Surrogate-model predictions

With ML-r2SCAN+rVV10, we obtain for the Co(0001)/brookite-structured TiO₂(001) interface (remark: this method failed a lab check: a work of adhesion's change between two substrates) an ideal work of separation of 1.56 J m⁻².
Calculations on cubic Laves phase PrPt₂(100) deposited on L10 MnPt(001) with ML-r2SCAN+rVV10 yield an ideal work of separation of 3.68 J m⁻².
With ML-r2SCAN+rVV10, we obtain for hexagonal NbAu₂(112̄0) deposited on fcc Ac(111) an ideal work of separation of 2.88 J m⁻².
With ML-r2SCAN+rVV10, we obtain for monoclinic Lu₂WO₆(001) deposited on monoclinic InTaO₄(110) an ideal work of separation of 2.66 J m⁻².
Calculations on cubic YB₁₂(110) deposited on orthorhombic Ir₂Si(100) with ML-r2SCAN+rVV10 yield an ideal work of separation of 4.34 J m⁻².
Calculations on the Ir(111)/HfC(110) interface with ML-r2SCAN+rVV10 (remark: this method has passed no lab check, and failed one on pairs that react) yield an ideal work of separation of 4.98 J m⁻².
With ML-r2SCAN+rVV10, we obtain for Cmcm Pd3S(001) on P213 RhSi(110) an ideal work of separation of 2.73 J m⁻².
Calculations on the Be(0001)/β-gallia-structured Ga₂O₃(010) interface with ML-r2SCAN+rVV10 (remark: this method failed a lab check: a work of adhesion's change between two substrates) yield an ideal work of separation of 2.29 J m⁻².